ML estimates for possibly hypothetical materials

With ML-r²SCAN+rVV10, we obtain for Ba2Cu2Ni3GeS5 [Cmcm] an ωp of 1.62 eV.
Calculations on Ta₂SiO₇ [No. 5] with ML-r²SCAN+rVV10 yield a hole eff. mass of 2.98 m₀.